| Compound | Symmetry | System | Functional | Remark | Result |
|---|---|---|---|---|---|
| amorphous La84Hf13Zr3 oxide | - | - | ML-r2SCAN with HSE06's shift | a learned potential made the glass; this method failed a lab check | estimated Tauc optical gap 5.03 eV |
| ZnGa2SiO6 | No. 39 | - | ML-r2SCAN | without LO-TO splitting | maximum zone-center phonon frequency (no LO-TO splitting) 1028 cm⁻¹ |
| Cs3AuBi4 | No. 59 | - | ML-r2SCAN | - | Tr(κ_L)/3 of the isotopically pure material at 300 K (BTE, r2SCAN functional) 0.33 W/(m·K) |
| hexagonal GaS(0001) on a cubic PrN(100) substrate | - | - | ML-r2SCAN+rVV10 with HSE06 band edges | 4f levels left out | valence band offset ΔE_v (positive if lower in PrN) -1.70 eV |
| CaYMn4Rh6 | C2/m | neutral Rh vacancy, Rh-rich | ML-r2SCAN | - | defect formation enthalpy ΔH_f 1.55 eV |
| MgMnF6 | P-31c | at 300 K | ML-r2SCAN+U | - | k_L (no isotope scattering) 7.4 W/(m·K) |
| CoRhGe2 (110) surface | No. 26 | - | ML-RPBE | - | energy of hydrogen adsorption with the revised Perdew–Burke–Ernzerhof (RPBE) functional -0.22 eV |
| SrAl2O(BO3)2 | R-3c | - | ML-r2SCAN | without LO-TO splitting | maximum zone-center phonon frequency (no LO-TO splitting) 1336 cm⁻¹ |